Machine-learning estimates, not calculations

1. HfZrO4 [Pc], Ba on Hf's site next to N on O's site, an ordered alloy: ML-predicted HSE06 (remark: shallow levels aren't counted) E(0/-1) − E_VBM 2.2 eV
2. 4H-SiC, one Ag atom in place of a host Si atom paired with substitutional Be on the Si site at nearest-neighbour distance: ML-HSE06 (remark: shallow levels aren't counted) position of the -1/-2 level above the VBM 1.3 eV